* Ba4CaSn5O15 (P-3m1, trigonal): ML-r2SCAN bulk modulus B_0 161 GPa